# Surrogate-model predictions for known or invented materials

With ML-HSE06 hybrid DFT, we obtain for monoclinic ScSbSe<sub>2</sub> in C2/m a predicted VBM–CBM gap of 0.00 eV.